WYN3 (No. 15), Sb at the W position (Sb(W)) by an ML model of the study of a defect (r2SCAN, against HSE06's band edges) (remark: further charges may be stable) → defect's formation energy in mid-gap, under the growth that favours it 3.98 eV
a-B2O3–WO3 (60 mol% B2O3, 40 mol% WO3) by ML-r2SCAN+rVV10 (remark: a learned potential made the glass) → Young's modulus 32.9 GPa
Pt3Fe8V4Mn9 (No. 107) by ML-r²SCAN → plasma frequency 2.83 eV
Li2MgTiO4 (P2/m) by ML-r2SCAN+rVV10 (remark: without LO-TO splitting) → highest zone-center phonon frequency 682 cm⁻¹
rhodium(111)/monolayer zirconium disulfide junction by ML-r2SCAN+rVV10 with HSE06 band edges (remark: this method failed a lab check) → electron barrier 0.64 eV
YOI (P4/nmm), interstitial O by ML-r2SCAN+rVV10 with HSE06 band edges (remark: further charges may be stable) → transition level above valence band (+1/0) 0.48 eV
indium phosphide/ZnSe1−xTex (x = 0.25) interface, coherently strained to (110)-oriented GaAs by ML-HSE06 with spin–orbit coupling (remark: this method failed a lab check) → electron barrier from the first layer into the second 0.36 eV
lithium ditungstate (Li2W2O7) (No. 2), Cl at the O position (Cl(O)) by ML-HSE (remark: further charges may be stable) → transition level above valence band (+1/0) 3.59 eV
CaNi12B6 (R-3m) by ML-r²SCAN → plasma frequency 3.11 eV
Pb2Cu2Nb3 (No. 65) by ML-r²SCAN → predicted band gap 0.00 eV
TiCaSeO6 (No. 163), (2-1-14) slab, from the bulk band edges by ML-r²SCAN → ionization potential 7.75 eV
VCrFeGe (F-43m), Ge and V on each other's sites, charge: 0 by ML-r²SCAN → energy to exchange two nearby atoms 0.89 eV
amorphous Mo97Si3 oxide by ML-r2SCAN with HSE06's shift (remark: a learned potential made the glass; this method failed a lab check) → predicted Tauc gap 3.89 eV
fcc germanium, Cr at infinite dilution by ML-r²SCAN → heat of solution from its element 0.88 eV
ZnSr2Ge3 (No. 194), (10-12) slab by ML-r²SCAN → surface energy 0.78 J/m²
NiSrF6 (No. 166), O at the F position (O(F)) by ML-HSE (remark: further charges may be stable) → transition level above valence band (+1/0) 0.96 eV
Sr8GdSc3O16 (R-3m), neutral O vacancy, O-rich by ML-r²SCAN → formation energy 0.11 eV
Sn2SBr5 (No. 5) by ML-r²SCAN → formation energy -0.66 eV per atom
rhodium(100)/monolayer zirconium nitride chloride junction by ML-r2SCAN+rVV10 → unrelaxed work of separation 0.54 J/m²
a-SiO2–TiO2–La2O3 (89.1 mol% SiO2, 7.3 mol% TiO2, 3.6 mol% La2O3) by ML-r²SCAN (remark: a learned potential made the glass) → predicted gap with tail states 3.82 eV
CoMnO4H2 (No. 12), (1 0 0) slab by ML-r2SCAN+rVV10 → ionization potential 4.33 eV
MgInGaS3 (C2/c), Ga migration by the vacancy mechanism, charge: 2, path: the easiest by ML-HSE06 on a learned potential's paths → migration barrier 0.97 eV
C12H16I3LaMnO15 (No. 1) by ML-r2SCAN+U+rVV10 → mean electron effective mass 12.4 electron masses
NdOs2B2 (Fddd), B migration by the vacancy mechanism, path: the easiest by ML-r2SCAN on a learned potential's paths → migration barrier 3.19 eV